* orthorhombic InCa2 (Cmcm, #63): ML-DFT-r2SCAN predicted band gap 0.00 eV
* NiRh3Al5O (P-4m2): ML-DFT-r2SCAN predicted band gap 0.00 eV
* tetragonal SnZnK2Te4 (I-42m, #121): ML-r2SCAN+rVV10 predicted band gap 0.90 eV
* triclinic Ti15ZrSr4Zn12O48 (P-1, #2): ML-r2SCANh predicted band gap 4.09 eV
* hexagonal ZrGe2N4 (P63/mmc, #194): ML-DFT-r2SCAN predicted band gap 1.51 eV
* monoclinic Pt4IrSn5Cu3 (Pm, #6): ML-DFT-r2SCAN predicted band gap 0.00 eV
* orthorhombic Ta2CuO6 (Pbcn, #60): ML-DFT-r2SCAN predicted band gap 1.32 eV
* rhombohedral Ca3N (R-3c, #167): ML-DFT-r2SCAN predicted band gap 0.00 eV
* triclinic C15H13Br3LuN3O (P-1, #2): ML-r2SCAN+rVV10 predicted band gap 2.51 eV
* orthorhombic AuAgYLa (Amm2, #38): ML-DFT-r2SCAN predicted band gap 0.00 eV
* cubic VCuSr2O6 (Fm-3m, #225): ML-DFT-r2SCAN predicted band gap 0.58 eV
* monoclinic Cu3Ir4Ni2 (C2/m, #12): ML-DFT-r2SCAN predicted band gap 0.00 eV
* trigonal HgF3 (P321, #150): ML-r2SCAN+U predicted band gap 0.74 eV
* tetragonal Ga2InLa3 (P4/mmm, #123): ML-DFT-r2SCAN predicted band gap 0.00 eV
* orthorhombic Mg7YLi7Cs7H31 (Amm2, #38): ML-DFT-r2SCAN predicted band gap 3.29 eV
* monoclinic PdClF (C2/m, #12): ML-DFT-r2SCAN predicted band gap 1.03 eV